LiMnSi2O6 (space group P2_1/c) by ML-r2SCAN+U -> energy separation to the next conduction band of the same spin 0.02 eV
Pb2CrNpO6 (space group I4/m) by ML-r2SCAN+U -> energy separation to the next conduction band of the same spin 0.05 eV
NiIn2Se4 (space group R-3m) by ML-r2SCAN+rVV10 -> energy separation to the next conduction band of the same spin 0.27 eV
LiCeOS (space group Pm) by ML-DFT-r2SCAN -> energy separation to the next conduction band of the same spin 0.09 eV